Estimates for ideal, clean interfaces

[ML-predicted r2SCAN+rVV10] Al(001)/PbWO4(001) (remark: this method failed a lab check: a work of adhesion's change between two substrates): ideal work of separation = 0.93 J/m^2
[ML-predicted r2SCAN+rVV10] hexagonal YCu5(10-10) on top of rhombohedral Sr2NBr(0001) (remark: this method failed a lab check: work of separation): ideal work of separation = 0.65 J/m^2
[ML-predicted r2SCAN+rVV10] Li(110)/YB-terminated YB2(11−21) (remark: this method has passed no lab check, and failed one on pairs that react): ideal work of separation = 1.76 J/m^2
[ML-predicted r2SCAN+rVV10] Pb(111)/Ta-terminated ε-TaN-structured TaN(0001) (remark: this method has passed no lab check, and failed one on pairs that react): ideal work of separation = 3.27 J/m^2